Surrogate-model predictions

surrogate HSE06 hybrid DFT run on 3C-carborundum (space group F-43m), Mg_C–Cl_C pair finished: binding energy (positive if they attract) (Cl_C(+3) + Mg_C(-1) → Cl_C–Mg_C(+2)) = 1.83 eV
ML-HSE06 hybrid DFT run on monoclinic hafnium(IV) oxide, Nb_Hf–F_O pair finished: binding energy (positive if they attract) (F_O(+1) + Nb_Hf(0) → F_O–Nb_Hf(+1)) = 0.04 eV